Values estimated by a neural network for materials that may not exist (not first-principles results):

Ti3Ir on Ga2AsP(001) / ML-r2SCAN / interface energy E_int 0.0 J/m²
Hf3Si2 on ZnS(001) / ML-r2SCAN / interface energy E_int 0.2 J/m²
CoSi on InGaAs2(001) / ML-r2SCAN / interface energy E_int 1.8 J/m²
TaRh3–ZnO(10-10) interface / ML-r2SCAN / interface energy E_int 1.6 J/m²
MgY on In2AsP(001) / ML-r2SCAN / interface energy E_int -2.1 J/m²
Rh3Se8–AlN(10-10) interface / ML-r2SCAN / interface energy E_int 2.2 J/m²
Nb3Sn–AlN(0001) interface / ML-r2SCAN / interface energy E_int 2.2 J/m²
IrGe–O-terminated diamond(110) interface / ML-r2SCAN / interface energy E_int 1.6 J/m²
HfRu on α-Ga2O3(0001) / ML-r2SCAN / interface energy E_int -1.0 J/m²
Mg3La–GaN(000-1) interface / ML-r2SCAN / interface energy E_int -0.2 J/m²
VPd3–Si(111) interface / ML-r2SCAN / interface energy E_int -1.0 J/m²
IrGe–Ge(100) interface / ML-r2SCAN / interface energy E_int 0.9 J/m²